ML estimates for real and hypothetical materials (not simulated directly):

With ML-r2SCAN with spin–orbit coupling, we obtain for C10H12IBr3O in #2 a valence spin splitting of 0.00 meV.
Calculations on BaOSSn in #29 with ML-r2SCAN with spin–orbit coupling yield a valence spin splitting of 0.35 meV.